# ML estimates for known or invented materials (not calculations)

amorphous Ga6Te89Se5 | ML-r2SCAN+rVV10 (remark: a learned potential made the glass) | density ρ 5.63 g cm⁻³
amorphous Si19P7.3B7O66.7 | ML-r2SCAN+rVV10 (remark: a learned potential made the glass) | density ρ 2.23 g cm⁻³
amorphous Se82B18 oxynitride with 22% N | ML-r2SCAN+rVV10 (remark: a learned potential made the glass) | density ρ 4.00 g cm⁻³
amorphous Ta10.2Y7.9Ge7.6Hf7.2O67.1 | ML-r2SCAN+rVV10 (remark: a learned potential made the glass) | density ρ 6.85 g cm⁻³
amorphous Ta20.4Ti9.6O70.1 | ML-r2SCAN+rVV10 (remark: a learned potential made the glass) | density ρ 6.63 g cm⁻³
amorphous BaTeSe (atomic ratio Ba:Te:Se = 10:47:43) | ML-r2SCAN+rVV10 (remark: a learned potential made the glass) | density ρ 5.28 g cm⁻³
amorphous Mg37Si8.7O54.3 | ML-r2SCAN+rVV10 (remark: a learned potential made the glass) | density ρ 2.92 g cm⁻³
amorphous Al30.4Bi9.6O60 | ML-r2SCAN+rVV10 (remark: a learned potential made the glass) | density ρ 4.97 g cm⁻³
amorphous GeAsTeSe (atomic ratio Ge:As:Te:Se = 20:6:50:24) | ML-r2SCAN+rVV10 (remark: a learned potential made the glass) | density ρ 5.04 g cm⁻³
amorphous Hf20.5W9.6O69.9 | ML-r2SCAN+rVV10 (remark: a learned potential made the glass) | density ρ 7.84 g cm⁻³
amorphous MgAsS (atomic ratio Mg:As:S = 48:17:35) | ML-r2SCAN+rVV10 (remark: a learned potential made the glass) | density ρ 2.93 g cm⁻³
amorphous Zr9.9Al9.9Ti8.9Nb5.5O65.9 | ML-r2SCAN+rVV10 (remark: a learned potential made the glass) | density ρ 4.41 g cm⁻³
amorphous Zr37Mo42K21 | ML-DFT (r2SCAN) (remark: a learned potential made the glass) | density ρ 5.59 g cm⁻³
amorphous Zn34.7Sn6.4Al4.6O54.3 | ML-r2SCAN+rVV10 (remark: a learned potential made the glass) | density ρ 5.55 g cm⁻³
amorphous Si15.2Ge12.4Al6.9O65.5 | ML-r2SCAN+rVV10 (remark: a learned potential made the glass) | density ρ 2.87 g cm⁻³
amorphous Sn21.1Zr8.8In4.1O66 | ML-r2SCAN+rVV10 (remark: a learned potential made the glass) | density ρ 6.29 g cm⁻³
amorphous Se81Mo15Nb4 oxide | ML-r2SCAN+rVV10 (remark: a learned potential made the glass) | density ρ 4.34 g cm⁻³
amorphous Te20Ti8.3Ge5O66.7 | ML-r2SCAN+rVV10 (remark: a learned potential made the glass) | density ρ 4.99 g cm⁻³
amorphous In19.8Si11.1Zn8.7O60.5 | ML-r2SCAN+rVV10 (remark: a learned potential made the glass) | density ρ 5.34 g cm⁻³
amorphous AlCuP (atomic ratio Al:Cu:P = 53:16:31) | ML-DFT (r2SCAN) (remark: a learned potential made the glass) | density ρ 3.79 g cm⁻³
amorphous FeCoB (atomic ratio Fe:Co:B = 63:11:26) | ML-DFT (r2SCAN) (remark: a learned potential made the glass) | density ρ 7.38 g cm⁻³
amorphous Hf36Ti2.3O32.1N29.6 | ML-r2SCAN+rVV10 (remark: a learned potential made the glass) | density ρ 9.81 g cm⁻³
amorphous Ta21.9La4.6Hf4O69.6 | ML-r2SCAN+rVV10 (remark: a learned potential made the glass) | density ρ 7.69 g cm⁻³
amorphous SiAsSe (atomic ratio Si:As:Se = 20:19:61) | ML-r2SCAN+rVV10 (remark: a learned potential made the glass) | density ρ 3.67 g cm⁻³
amorphous La47Mo39B14 oxide | ML-r2SCAN+rVV10 (remark: a learned potential made the glass) | density ρ 5.59 g cm⁻³
amorphous Hf54Y39Al7 oxynitride with 19% N | ML-r2SCAN+rVV10 (remark: a learned potential made the glass) | density ρ 7.53 g cm⁻³
amorphous Hf48Al38La14 oxide | ML-r2SCAN+rVV10 (remark: a learned potential made the glass) | density ρ 6.99 g cm⁻³
amorphous Ge41Si31Se28 | ML-r2SCAN+rVV10 (remark: a learned potential made the glass) | density ρ 4.21 g cm⁻³
amorphous SbP (atomic ratio Sb:P = 41:59) | ML-r2SCAN+rVV10 (remark: a learned potential made the glass) | density ρ 4.45 g cm⁻³
amorphous CoY (atomic ratio Co:Y = 66:34) | ML-DFT (r2SCAN) (remark: a learned potential made the glass) | density ρ 6.56 g cm⁻³
amorphous Hf16.8Al15.1Zr3.9O64.2 | ML-r2SCAN+rVV10 (remark: a learned potential made the glass) | density ρ 6.86 g cm⁻³
amorphous Ti25.3Si8O66.7 | ML-r2SCAN+rVV10 (remark: a learned potential made the glass) | density ρ 3.42 g cm⁻³